Surrogate-model predictions

Task: estimate the ML-r2SCAN+rVV10 result for P4/mbm RbAlF4(001) on Fd-3m Ca2Ta2O7(100).
Answer: work of separation W_sep 0.3 J/m^2

Task: estimate the ML-r2SCAN+rVV10 result for a film of Fm-3m Co2MnSi(111) on P63/mmc InGaO3(0001) (remark: this method failed a lab check: work of separation).
Answer: work of separation W_sep 2.2 J/m^2

Q: What does ML-r2SCAN+rVV10 give for a film of P63/mmc Ru(10-11) on P-3m1 BaMg2Bi2(0001) (remark: this method failed a lab check: work of separation)?
A: The work of separation W_sep is 2.3 J/m^2.

Task: estimate the ML-r2SCAN+rVV10 result for a film of I4/mmm TiAl3(001) on Fm-3m SnTe(110) (remark: this method failed a lab check: work of separation).
Answer: work of separation W_sep 1.5 J/m^2